Compound & Space group & Case & Theory & Remark & Result \\
\hline
Nb(110)/Sr-terminated SrVO3(001) interface & - & - & ML-r2SCAN+rVV10 & this method failed a lab check & interfacial work of separation 1.51 J m-2 \\
B2BaCdPt4 & No. 121 & - & ML-r2SCAN & - & heat of formation -0.49 eV/atom \\
RuC & P213 & - & ML-HSE06 & - & heat of formation 0.20 eV/atom \\
F3Ge2O7Pr3 & No. 1 & - & ML-r2SCAN & - & static εr 13.6 \\
Sc2SbTe & Pmmn & (012) surface & ML-r2SCAN+rVV10 & - & work function 3.59 eV \\
non-crystalline W22.2B5.9O64.7N7.2 & - & - & ML-r2SCAN+rVV10 & a learned potential made the glass & Young's modulus E 46.7 GPa \\
LiIn4Al3As6Se2 & P-4m2 & - & ML-r2SCAN+rVV10 & - & heat of formation -0.60 eV/atom \\
AgMg4Pd3 & No. 229 & (111) slab & ML-r2SCAN & - & γ_surf 1.25 J m-2 \\
K2ScTe4U & No. 10 & - & ML-HSE06 & - & hole effective mass mh* 1.82 m_e \\
tetragonal NiF2(100)/tetragonal CuGaSe2(110) junction & - & - & ML-r2SCAN+rVV10 with HSE06 band edges & - & valence-band offset (NiF2 minus CuGaSe2) -3.20 eV \\
RbClO3 (rubidium chlorate) & No. 160 & neutral oxygen monovacancy, O-rich & ML-r2SCAN & - & formation energy E_f 1.48 eV \\
Mg2N3V & No. 36 & vanadium antisite on the magnesium site & ML-DD-RSH-CAM & further charges may be stable & (0/+1) CTL above the VBM 2.54 eV \\
Mn2W & No. 139 & (101) slab & ML-r2SCAN & - & work function 3.93 eV \\
non-crystalline Si0.813C0.188:H (4 at.% H, ρ = 2.381 g/cm³) & - & - & ML-r2SCAN+rVV10 & a learned potential made the glass & Young's modulus E 134 GPa \\
MgAu2SnS4 & P2 & at 300 K & ML-r2SCAN+rVV10 & - & isotopically pure lattice thermal conductivity 3.3 W/mK \\
Au4SiC4 & I-42m & (001) surface & ML-r2SCAN & - & γ_surf 0.63 J m-2 \\
YMnB & Cmce & - & ML-HSE06 & - & estimated band gap 0.00 eV \\
ZnS (zinc sulfide) & No. 186 & chlorine atom occupying a sulfur lattice site & ML-HSE06 & further charges may be stable & (0/+1) CTL above the VBM 3.40 eV \\
non-crystalline Te-As-Sb (34 at.% As and 15 at.% Sb, balance Te) & - & - & ML-HSE06 & a learned potential made the glass & estimated bandgap without tail states 1.29 eV \\
non-crystalline S-As-Sb (33 at.% As and 21 at.% Sb, balance S) & - & - & an ML model of a learned potential & - & specific mass 3.83 g cm⁻³ \\
FePdSb & No. 119 & (103) slab & ML-r2SCAN & - & γ_surf 0.64 J m-2 \\
AsNiSb & No. 31 & - & ML-r2SCAN & - & bulk elastic modulus 107 GPa \\
non-crystalline Si33.4B7.3O22.5N36.8 & - & - & ML-r2SCAN with HSE06's shift & a learned potential made the glass; this method failed a lab check & estimated optical gap E_opt from Tauc extrapolation 4.82 eV \\
non-crystalline zirconium strontium lanthanum oxide (Zr0.5Sr0.43La0.07O1.535) & - & - & ML-r2SCAN+rVV10 & a learned potential made the glass & gravimetric density 4.98 g cm⁻³ \\
C8H10N4MnO6S2 & No. 2 & - & ML-r2SCAN+rVV10 & - & me* 5.8 m_e \\
Sc3SnTe2 & No. 71 & - & ML-r2SCAN & - & heat of formation -1.16 eV/atom \\
PdP2 (palladium diphosphide) & No. 205 & interchange of one P atom and one Pd atom, charge: 0 & ML-r2SCAN & - & formation energy of a close antisite pair 3.16 eV \\
Al3Fe2Ni9Sn2Ti2 & No. 139 & - & ML-r2SCAN & - & plasma frequency ωp 3.32 eV \\
Al3BiPb6S15Sc2 & No. 6 & - & ML-r2SCAN+D4 & - & estimated band gap 1.91 eV \\
non-crystalline Te-S-Sb (24 at.% S and 8 at.% Sb, balance Te) & - & - & ML-r2SCAN with HSE06's shift & a learned potential made the glass; this method failed a lab check & estimated optical gap E_opt from Tauc extrapolation 0.57 eV \\
Cl2Hg2Te & No. 72 & (100) slab & ML-r2SCAN+rVV10 & - & IP 6.41 eV \\
non-crystalline Sr32.2Al18.1O30.3N19.4 & - & - & ML-r2SCAN+rVV10 & a learned potential made the glass & formation energy relative to the pure elements -2.27 eV/atom \\